Machine-learning estimates, not calculations

Crystal; Method; W_sep [J m-2]
tetragonal Ba₂PbO₄(001) grown on cubic AgSbF₆(100); ML-predicted r²SCAN+rVV10; 0.97